Machine-learning estimates.

crystal; space group; case; method; remark; result
Zn2CdGeTe2Se2; C2, no. 5; at a temperature of 300 K; ML-r2SCAN+rVV10; -; isotopically pure lattice thermal conductivity 3 W/(m K)
melt-quenched amorphous Si0.78Ba0.13B0.09O0.3N1.01; -; -; ML-r2SCAN+rVV10; a learned potential made the glass; formation energy -1.5 eV/atom
Ti3AlRe4N8; P6_3/mmc, no. 194; -; ML-HSE06; -; estimated band gap 0.0 eV
Sb(0001) on NaTaO3(001) (orthorhombic perovskite structure); -; -; ML-r2SCAN+rVV10; this method failed a lab check; work of separation 0.3 J/m²
Ca6V3ZnCo2Si3; Cmc2_1, no. 36; -; ML-PBEsol; -; shear modulus 28 GPa
amorphous Y49Al29Hf22 oxide; -; -; ML-r2SCAN+rVV10; a learned potential made the glass; density 5.8 g/cm³
VMoF6; R-3, no. 148; at a temperature of 300 K; ML-r2SCAN+U; -; isotopically pure lattice thermal conductivity 10 W/(m K)
HfSnO4; I4_1md, no. 109; O vacancy diffusion, ion charge: -2, path: the easiest; ML-HSE06 on a learned potential's paths; -; migration barrier 1.2 eV
MgTi on an amorphous ZrO2 substrate, with 4.5 O/nm² at the interface; -; -; ML-r2SCAN; "a learned potential made the glass; this method failed a lab check"; effective work function 3.5 eV
Pd4AuAs; C2/m, no. 12; -; ML-HSE06; -; estimated band gap 0.0 eV
SrZn2InAl; I4mm, no. 107; -; ML-r2SCAN; -; plasma frequency 6.0 eV
amorphous Hf56Ti30Lu8Sc6 oxide; -; -; ML-r2SCAN+rVV10; a learned potential made the glass; Young's modulus 138 GPa
YSc(PO4)2; I-4m2, no. 119; (001) surface, from the bulk band edges; ML-HSE06; -; ionization energy 9.0 eV
amorphous SiO2/HfO2 gate stack with 75% Pm–25% Zr oxide dipole layer; -; -; ML-r2SCAN; "a learned potential made the glass; this method failed a lab check; the HfO2 is largely crystalline"; threshold shift -0.44 V
fcc Cu(100)/rhombohedral BaTiF6(10-10); -; -; ML-r2SCAN+rVV10 with HSE06 band edges; this method failed a lab check; electron barrier 0.6 eV
largely disordered Hf3Be on amorphous HfO2 with 4.5 O/nm² between them; -; -; ML-r2SCAN; "a learned potential made the glass; this method failed a lab check"; effective work function 3.5 eV